crystal, symmetry, functional, shear modulus [GPa]
YRu4P12, Im-3, ML-r2SCAN, 107
Ba1 Zn1, No. 63, ML-r2SCAN, 6.7
HfNiGe, Pnma, ML-r2SCAN, 96
Sr7MnCr8O32, P-1, ML-r2SCAN+U, 28.7
Mn6 Pd5, No. 162, ML-r2SCAN, 56
Cs2SnBr2F4, I4/mmm, ML-r2SCAN, 6.1
Rh1 Sb1 Te1, No. 29, ML-r2SCAN, 70
In1 O3 Ti1, No. 12, ML-r2SCAN+U, 54
B4 P2 Sr1, No. 136, ML-r2SCAN, 89
Sr2ScRuO6, P-1, ML-r2SCAN, 75
Cd3 Ir1 O6, No. 167, ML-r2SCAN+rVV10, 41.3
Ba2 N2 Ni1, No. 139, ML-r2SCAN, 27.1
Au1 Ir1 Zr4, No. 123, ML-r2SCAN, 54
Zr14Sc7Sn2AsP15, P4/mmm, ML-r2SCAN, 71
BaAgPb, Amm2, ML-r2SCAN, 18.4
Mg2 Mo2 Pd5, No. 123, ML-PBEsol, 76